Estimates, from a fitted model

For each compound: ML-estimated fundamental gap [electron-volts]; ML-estimated Debye temperature [K]; ML-estimated formation enthalpy per atom [eV per atom]; ML-estimated heat conductivity [W/mK]; ML-estimated volume per atom [Å³]
Pr$_{0.03}$Gd$_{0.97}$N: 1.33 430 -1.76 5.9 15.56
LaGd$_{3}$S$_{6}$: 2.18 280 -2.37 1.29 23.4
Ba$_{2}$ScVO$_{6}$: 2.54 500 -3.32 3.85 13.66
Al4SnTe7: 1.84 180 -0.56 0.96 32.4
Na$_{3}$KSn$_{2}$O$_{6}$: 4.02 430 -1.96 3.40 13.38
BaBrI$_{0.95}$O$_{0.05}$: 5.39 150 -2.42 0.65 37.1
RbTlNiI$_{4}$: 1.41 96 -0.75 0.401 39.1
Fe$_{0.9}$Mn$_{0.1}$Sb$_{2}$O$_{4}$: 1.97 260 -1.49 2.38 15.64
GeAlAgS$_{4}$ (I-4, No. 82): 3.08 270 -0.73 0.86 21.9
Li0.97Rb0.03MgBi: 0.31 250 -0.52 4.11 26.0
Na$_{0.05}$Li$_{0.95}$TaO$_{3}$: 4.52 500 -2.93 4.09 10.67
K$_{6}$SrBe$_{2}$Sb$_{2}$As$_{2}$: 1.28 200 -0.56 1.10 33.5
HfH$_{4}$C$_{4}$O$_{10}$: 4.76 310 -1.51 2.25 11.54
Sr(NH3)2Cl2: 6.11 320 -0.98 1.50 12.79
CsLi$_{2}$Sb: 1.40 190 -0.64 1.79 30.4
Lu$_{1.97}$Yb$_{0.03}$TiO$_{5}$: 4.03 420 -3.70 3.97 13.25
K$_{2}$Si$_{4}$PdS$_{4}$N$_{4}$: 2.41 350 -1.05 4.24 18.55
Na3Mg4Al4P3Se16: 2.70 220 -0.98 1.09 24.6
Al0.44Ga0.56N: 4.39 720 -1.15 39.0 10.99
Er$_{2}$HfS$_{5}$: 1.44 300 -2.11 1.55 19.84
CdAl$_{4}$As$_{4}$Se: 2.22 320 -0.62 7.6 23.5
Cd$_{0.96}$Zn$_{0.04}$S (P6$_{3}$mc, No. 186): 2.46 220 -0.79 8.2 24.9
NaAuSe$_{4}$: 1.39 160 -0.33 0.98 25.5
Na2Sr0.3Ba0.7SnS4: 3.06 240 -1.39 1.01 25.4
CeYS$_{3}$: 1.37 300 -2.40 1.28 23.3
Ti2InSn3SbS7: 0.83 250 -0.86 0.65 22.7
Al$_{4}$Ge$_{2.4}$Si$_{0.6}$ (R-3m, No. 166): 0.81 380 -0.11 5.9 20.1
Dy4Se3S4: 1.57 240 -2.10 2.14 23.7
K2Mo2S2O11: 3.44 270 -1.84 1.85 15.19
MgCu$_{2}$MoS$_{4}$: 2.01 290 -0.82 3.45 19.78
Ba$_{2}$In$_{2}$Hg$_{2}$Ge$_{2}$S$_{11}$: 2.74 220 -0.98 0.64 25.0
Al0.06Ga0.94As0.134N0.866: 2.46 570 -0.64 17.2 12.66